Pd5In3 on Si(001) was studied in ML-DFT-r2SCAN, where its interface energy E_int equals 0.38 J m-2.
tetragonal PrNaO2 (#141) was studied in ML-DFT-r2SCAN, where its high-frequency dielectric constant ε∞ equals 3.63.
Within ML-r2SCAN+rVV10 with HSE06 band edges, Ho on Ag's site in BaAg2GeSe4 (I222) (in the growth that favours it most) (remark: further charges may be stable) is found to have a formation energy ΔEf with the Fermi level at the center of the bandgap of 2.52 eV.
Within ML-DFT-r2SCAN, SrAu2F8 (I-4) is found to have a shear modulus G of 10.1 GPa.
amorphous Zr68Hf32 was studied in ML-DFT-r2SCAN (remark: a learned potential made the glass), where its ΔEf equals 0.12 eV atom⁻¹.
Within ML-DFT-r2SCAN, orthorhombic C5H4NI (#43) (absolute temperature 300 K) is found to have a monoisotopic lattice thermal conductivity of 1.13 W/(m·K).
Within ML-r2SCAN+rVV10, a (111)-oriented surface of orthorhombic Cs2C2S4 (#55) is found to have an ionization potential of 4.60 eV.
Cu3Au(111) bonded to B2O3(01−11) was studied in ML-r2SCAN+rVV10 with HSE06 band edges, where its ΦBn equals 3.39 eV.
amorphous 73.9Ga2O3·26.1SrO was studied in ML-DFT-r2SCAN (remark: a learned potential made the glass), where its formation energy E_f equals -2.37 eV atom⁻¹.
Within ML-DFT-r2SCAN, a (112)-oriented surface of tetragonal Pt2PdFe3 (#123) is found to have a surface formation energy of 2.02 J m-2.
ZrNi on In2AsP(001) was studied in ML-DFT-r2SCAN, where its interface energy E_int equals -0.50 J m-2.
tetragonal Ga2Au5Ba2 (#123) was studied in ML-DFT-r2SCAN, where its shear modulus G equals 17.6 GPa.